Approximate values: calculated results with some random noise added.

Our approximate r2SCAN+rVV10 with HSE06 band edges estimate of the n-SBH for Cmcm ZrGe2(010) on P4/nmm BiOBr(001) (remark: this method failed a lab check: a barrier's change between two metals on one substrate) is about -0.8 eV.
The approximate HSE06 functional places the metastable Ec − ε(6+/5+) for a pair made of a carbon dopant on an oxygen site and a fluorine dopant on an oxygen site in cubic In2O3 (remark: the host may rearrange around C_O–F_O(+5); C_O–F_O(+5) may not be converged) at about 1.73 eV.
In this work, the conduction-band offset (Al0.25Ga0.75As minus GaAs) for the junction between the Al0.25Ga0.75As layer and the underlying (001)-oriented GaAs at the approximate r2SCAN level is 0.12 eV.
Entry for the O-doped Mo Σ9(114) grain boundary (interstitial site 2): approximate r2SCAN grain boundary segregation energy per defect = -2.05 eV.
Method: approximate r2SCAN; property: ΔG_seg (bulk → GB); structure: ruthenium containing dissolved osmium at 400 kelvin; value: about -0.11 eV.
As for a pair made of substitutional platinum and the fluorine interstitial in diamond cubic Si, the pair binding energy (neutral defects, isolated defects minus complex) with approximate HSE06 comes out at 1.2 eV.
For Pnma GeSe(100) on R3m ZrCl2(0001), approximate r2SCAN+rVV10 gives the W_sep as 0.02 J/m^2.
In this work, the pair binding energy (neutral defects, isolated defects minus complex) for a pair made of an aluminum dopant on a silicon site and a nitrogen dopant on an oxygen site in zircon-type HfSiO4 at the approximate HSE06 level is 0.9 eV.
As for AlAs0.125P0.875/Al0.0625Ga0.9375As on In0.25Al0.75P(001), the conduction-band offset (second layer minus the first layer) with approximate HSE06 + spin-orbit coupling comes out at about 0.33 eV.
Q: What is the approximate r2SCAN (0 1 0) in-plane migration barrier for He migration by the interstitial mechanism in HfZrO4 (Pc, ordered ferroelectric, charge 0)? A: about 1.3 eV.
Approximate r2SCAN | rhodium containing dissolved thallium at 500 kelvin | ΔG_seg (bulk → GB) | about -0.9 eV
System: Pt migration by the interstitial mechanism in ZrO2 (P21/c, monoclinic, charge +2); functional: approximate HSE06; migration barrier Em in the [1 0 1] direction: about 3.9 eV.
If you need the n-SBH for Mo5Si3 (100) [I4/mcm]/KNdTe2 (10-14) [R-3m] (remark: this method failed a lab check: a barrier's change between two metals on one substrate; 4f levels left out), approximate r2SCAN+rVV10 with HSE06 band edges gives about 0.28 eV.
Based on approximate r2SCAN+rVV10 with HSE06 band edges, the conduction-band offset (film minus the substrate) for F-43m GaP(110) on Pbca HfO2(010) is estimated at -0.19 eV.
